Estimated by a model fitted to DFT

## monoclinic HfO2 (P21/c), H atom at an interstitial site beside an extra, interstitial C atom
surrogate HSE06 results
binding energy (positive if they attract) (between neutral defects): 3.05 eV

## HfZrO4 (Pc), Zr vacancy paired with a single Cu interstitial at nearest-neighbour distance, an ordered alloy
ML-predicted HSE06 results
neutral binding energy: 6.89 eV

## 3C-SiC (F-43m), O_C-Li_i complex
surrogate HSE06 results
pair binding energy (O_C(+2) + Li_i(+1) → O_C–Li_i(+3)): -1 eV

## crystalline InGaZnO4, with Ga and Zn ordered in rows, Mg-on-Zn substitution directly beside the Ga_Zn substitutional defect
ML-estimated HSE06 results
binding energy for E_F pinned at mid-gap: 0 eV

## bulk 2H-WSe2, Ag_W-Zr_W pair
ML-predicted HSE06 results
complex binding energy for total charge -2: 0.45 eV

## zinc-blende SiGe, Co on Si's site next to P on Ge's site, an ordered alloy
ML-HSE06 results
binding energy associated with Co_Si(-1) + P_Ge(+1) → Co_Si–P_Ge(0): 0.79 eV

## α-quartz SiO2, first-neighbour pair formed by interstitial Cu and substitutional P on the O site
ML-estimated HSE06 results
equilibrium binding energy at mid-gap: 1.92 eV

## bixbyite Y2O3, nearest-neighbour configuration of the Ge_Y substitutional defect and a single Sn atom replacing Y
ML-predicted HSE06 results
charge-neutral pair binding energy: 2.02 eV

## cubic BAs (F-43m), Al on B's site next to Mg on B's site
ML-predicted HSE06 results
binding energy (positive if they attract) (Al_B(0) + Mg_B(-1) + h⁺ → Al_B–Mg_B(0)): 0.04 eV

## zinc-blende GaP, F-on-P substitution with Mg substituting for Ga as its nearest neighbour
ML-predicted HSE06 results
binding energy for F_P(+1) + Mg_Ga(-1) → F_P–Mg_Ga(0): 1.36 eV

## C-type Sc2O3, Sr substituting for Sc beside Mg in place of one Sc atom
ML-predicted HSE06 results
complex binding energy for total charge +1: 0.96 eV

## wurtzite GaN (P63mc), germanium on the gallium site next to zinc replacing a gallium atom
ML-estimated HSE06 results
binding energy at E_F = the conduction band's bottom: 0.52 eV

## monoclinic ZrO2, F_i interstitial beside P on the O site
ML-HSE06 results
binding energy of the pair in charge state 0: 1.68 eV

## α-Al2O3 (R-3c), complex of Ca on the Al sublattice and Fe at a site normally held by Al at nearest-neighbour separation
ML-predicted HSE06 results
binding energy (positive if they attract) (Ca_Al(-1) + Fe_Al(+1) → Ca_Al–Fe_Al(0)): 0.89 eV

## wurtzite AlN, complex of the Y-on-Al substitution and an interstitial Li atom at nearest-neighbour separation
ML-HSE06 results
binding energy (positive if they attract) (Y_Al(0) + Li_i(-1) → Y_Al–Li_i(-1)): 0.78 eV

## zinc-blende InP, Ga_P substitutional defect directly beside an interstitial F atom
ML-estimated HSE06 results
binding energy associated with Ga_P(+2) + F_i(+1) → Ga_P–F_i(+3): 1.13 eV

## diamond-cubic Ge (Fd-3m), Au on the Ge sublattice with B substituting for Ge as its nearest neighbour
ML-HSE06 results
binding energy (positive if they attract) (Au_Ge(-1) + B_Ge(-1) → Au_Ge–B_Ge(-2)): -0.38 eV

## cuprite (Cu2O), nearest-neighbour configuration of the Na_Cu substitutional defect and one Br atom in place of a host O atom
ML-HSE06 results
binding energy with the Fermi level at the valence band's top: 0.24 eV

## β-Ga2O3, nearest-neighbor pair of an extra, interstitial C atom and substitutional O on the Ga sublattice
ML-estimated HSE06 results
charge-conserving binding energy for O_Ga(-2) + C_i(0) → O_Ga–C_i(-2): 3.9 eV

## wurtzite ZnO, In on the Zn sublattice directly beside the F interstitial
surrogate HSE06 results
binding energy for In_Zn(+1) + F_i(0) → In_Zn–F_i(+1): 0.14 eV

## tetragonal SrTiO3, cadmium on the titanium site next to an extra, interstitial chromium atom
ML-estimated HSE06 results
pair binding energy at total charge +3: 0.38 eV

## hexagonal La2O3, complex of Sn on the La site and interstitial La
surrogate HSE06 results
complex binding energy, Sn_La(+1) + La_i(+3) → Sn_La–La_i(+4): 0.33 eV

## diamond cubic Si, P_Si-H_i pair
ML-predicted HSE06 results
binding energy of the 0 complex: 0.95 eV

## zinc-blende GaAs (F-43m), Hf_Ga-Na_Ga pair
ML-estimated HSE06 results
neutral binding energy: 1.64 eV